{"formula": "NaInS2", "sg": "R-3m", "case": "(10-11) surface plane", "xc": "ML-DFT (r2SCAN)", "surface energy per unit area [J/m2]": 0.50}
{"formula": "Pd5Ge8", "sg": "F-43m", "xc": "ML-DFT (r2SCAN)", "rigidity modulus [GPa]": 15.8}